Task: estimate the ML-DFT (r2SCAN) result for ScAs on Si(001).
Answer: interfacial energy per unit area (γ_int) 1.27 J m-2

Q: What does ML-HSE06 + SOC give for the junction between InAlAs (75% In) and GaAsSb (50% Sb), coherently strained to (110)-oriented GaSb (remark: this method failed a lab check)?
A: The conduction-band offset (second layer minus the first layer) is 0.07 eV.

Q: What does ML-DFT (r2SCAN) give for the calcium metasilicate(001) surface (space group C2/c) (from the bulk band edges)?
A: The IP is 6.94 eV.

Q: What does ML-hybrid DFT (HSE06) give for K2TaO2F3 (space group Pnma)?
A: The predicted bandgap is 5.68 eV.